According to ML-DFT (r2SCAN), the Zn₂GaSr₃ (001) surface (P4/mmm) has a WF of 3.46 eV.
At the ML-r²SCAN, quasi-harmonic to first order level, Sr9La2Ga9Pd3Rh3 (C2/m) shows an average linear CTE at 300 K (r2SCAN) of 15.0 ppm/°C.
At the ML-hybrid DFT (HSE06) level, the MnAgO₄ (210) surface (Pnma) (from the bulk band edges) shows an E_vac − E_VBM of 8.10 eV.
At the ML-DFT (r2SCAN) level, the PtGe/AlN(0001) contact shows a γ_int of 1.83 J m-2.
According to ML-DFT (r2SCAN), amorphous Nb51Ga49 oxide (remark: a learned potential made the glass) has a static relative permittivity εr of 15.0.
At the ML-HSE06 on a learned potential's paths level, O migration by the vacancy mechanism in Ca2NiWO6 (P21/c) (charge: -2, path: the easiest) shows a migration barrier of 1.35 eV.
According to ML-DFT (r2SCAN), Cu₄Ga₃Li₅K₂Te₁₀ (Cmm2) (remark: without LO-TO splitting) has an ω_max(Γ) of 369 cm⁻¹.
According to ML-DFT (r2SCAN), CsKZnSiTe4 (C2/c) (temperature: 300) has an isotope-pure κph at T = 300 K, averaged over directions (BTE, r2SCAN) of 0.314 W/(m K).